About these data: all values are estimated by a machine-learned model of the named method and are neither calculated nor measured. Some random noise has been added.

For the copper-lanthanum pair (Cuᵢ–La_Si) in Si-I, we find the ML-predicted HSE06 hybrid DFT pair binding energy (isolated defects minus complex) for neutral defects to be about 2.2 eV.
The ML-predicted HSE06 hybrid DFT binding energy (positive if they attract) (between neutral defects) for Sc on Si's site next to interstitial N in diamond cubic Si (Fd-3m) is 2.2 eV.
Property: capture energy (drop in energy on adding one neutral interstitial to the neutral cluster); system: interstitial W held at a vacant site bordered by two In in substitutional positions in Ge; ML-predicted HSE06 hybrid DFT value: about 2.2 eV.
Note on the ($\mathrm{Li_{Ge}}$ + $\mathrm{Zn_{Ge}}$) complex in zinc-blende Si$_{0.5}$Ge$_{0.5}$ (ordered alloy phase): binding energy E$_b$ for neutral pair from neutral constituents (> 0 is attractive) with ML-predicted HSE06 hybrid DFT is 0.7 eV.
Estimated binding energy of the complex for neutral pair from neutral constituents (isolated defects minus complex) for Fe on Ge's site next to interstitial Zr in diamond-cubic Ge (Fd-3m) (ML-predicted HSE06 hybrid DFT): 2.4 eV.
The predicted total binding energy for a vacancy decorated with one C and one In on adjacent substitutional sites in Si-I (remark: all defects neutral), using ML-predicted HSE06 hybrid DFT, is 2.54 eV.
The value we adopt for the ML-predicted HSE06 hybrid DFT binding energy (positive if they attract) (between neutral defects) of the hafnium-zirconium pair (Hf_Ge–Zr_Si) in zinc-blende Si0.5Ge0.5 (#216, an ordered alloy) is 2.2 eV.
ML-predicted HSE06 hybrid DFT puts the E<sub>bind</sub> (energy cost of separating the pair) for neutral pair from neutral constituents for substitutional Cr next to substitutional N in germanium (Ge) at 2.2 eV.
The predicted binding energy (positive if they attract) (between neutral defects) for a defect pair of a Re substitutional on Ge and an As substitutional on Si in zinc-blende Si<sub>0.5</sub>Ge<sub>0.5</sub> (ordered alloy), using ML-predicted HSE06 hybrid DFT, is 1.6 eV.
ML-predicted HSE06 hybrid DFT binding energy (positive if they attract) (between neutral defects) for a tantalum–sulfur defect pair (Ta_{Ge}–S_{i}) in zinc blende SiGe (alloy with ordered site occupancy): 1.8 eV.
Applied to the vacancy-centred AlS3V cluster in diamond cubic silicon, ML-predicted HSE06 hybrid DFT gives the total neutral-cluster binding energy as 9.1 eV.
We consider a vacancy of Ge next to Zn on Ge's site in zinc-blende SiGe (F-43m, an ordered alloy), for which the ML-predicted HSE06 hybrid DFT pairing energy for neutral pair from neutral constituents (positive if bound) is about 1.53 eV.
For Sr on Ge's site next to interstitial B in zinc-blende SiGe (F-43m, an ordered alloy), ML-predicted HSE06 hybrid DFT gives the binding energy E_b for neutral defects (> 0 is attractive) as 3.3 eV.
For reference, the ML-predicted HSE06 hybrid DFT pairing energy (positive if bound) for neutral pair from neutral constituents for the Zr-Pd pair (Zr_Ge–Pd_i) in zincblende SiGe (alloy in an ordered configuration) is 1.90 eV.
In the ML-predicted HSE06 hybrid DFT description of the BeP2V cluster in elemental silicon-I, the total binding energy (energy released on assembling the neutral cluster from isolated neutral defects) is about 5.1 eV.
Estimated overall cluster binding energy (all species neutral, positive when more stable than the fully separated parts) for a vacancy with two Sn and one Se on neighbouring lattice sites in α-Ge (ML-predicted HSE06 hybrid DFT): about 3.1 eV.
